PbHf$_{0.25}$Ti$_{0.75}$O$_{3}$/SrSnO$_{3}$ heterostructure, (001) orientation, at the in-plane lattice constant of Ba$_{0.5}$Pb$_{0.5}$Hf$_{0.25}$Sn$_{0.75}$O$_{3}$; an ML model of a dielectric-dependent hybrid+SOC (remark: this method failed a lab check); valence band offset E$_{v}$(PbHf$_{0.25}$Ti$_{0.75}$O$_{3}$) − E$_{v}$(SrSnO$_{3}$): 1.49 eV
a-HfO$_{2}$–W$_{3}$Hf interface; ML-r2SCAN (remark: a learned potential made the glass); unrelaxed work of separation: 3.45 J m-2
BeCa$_{3}$Ba$_{3}$Te$_{7}$S$_{9}$ (C2); ML-r2SCAN+rVV10; m$_{e}$*: 0.41 mₑ
AgTa$_{3}$Si(100) surface (P2$_{1}$/m); ML-r2SCAN; work function φ: 4.34 eV
Y$_{2}$BaS$_{4}$ (P$\bar{4}$m2); ML-r2SCAN+rVV10; m$_{e}$*: 0.47 mₑ
RbNdS$_{2}$(0001) (R$\bar{3}$m) on top of K$_{2}$S(111) (Fm$\bar{3}$m); ML-r2SCAN+rVV10 (remark: this method failed a lab check); ideal work of separation (W$_{sep}$): 0.56 J m-2
Ho$_{4}$Ca$_{3}$O$_{9}$ (P2); ML-HSE06; ε$_{inf}$: 3.52
ZnMgSi$_{2}$O$_{6}$ (C2/c); ML-r2SCAN (remark: without LO-TO splitting); top zone-centre optical mode: 1044 cm^-1
Ga$_{2}$Zn$_{2}$YLa (P3m1); ML-r2SCAN; B$_{0}$: 73 GPa
GaCa$_{3}$N$_{3}$(100) surface (C2/m); ML-r2SCAN; VBM depth below vacuum: 2.57 eV
ScSi$_{2}$(001) surface (I4$_{1}$/amd); ML-r2SCAN; work function φ: 4.68 eV
SnCuEr$_{3}$S$_{7}$ (P6$_{3}$), Sb$_{Sn}$ center; ML-HSE06 (remark: further charges may be stable; 4f levels left out); E(0/1-) - E$_{VBM}$: 1.42 eV
ZnMg$_{4}$Te$_{5}$ (I$\bar{4}$), V$_{Te}^{×}$ center, Te-rich growth conditions; ML-r2SCAN; energy of formation: 3.74 eV
Be$_{2}$CdSe$_{3}$ (C222$_{1}$); ML-r2SCAN; r2SCAN-calculated ε$_{inf}$: 5.98
Ni$_{2}$Ge (Pmmn); ML-PBEsol+SOC; electrical resistivity at 300 K: 16.0 μΩ-cm
KLaO$_{2}$(0001) (R$\bar{3}$m) grown on LaOS(201) (Cmce); ML-r2SCAN+rVV10 with HSE06 band edges; valence band offset E$_{v}$(KLaO$_{2}$) − E$_{v}$(LaOS): 0.79 eV